AlBr3 (C2/m, No. 12) by ML-r2SCAN+rVV10 → mean phonon frequency 162 cm⁻¹
Mn2CaCl6 (P42/mnm, No. 136) by ML-r2SCAN+U → mean phonon frequency 160 cm⁻¹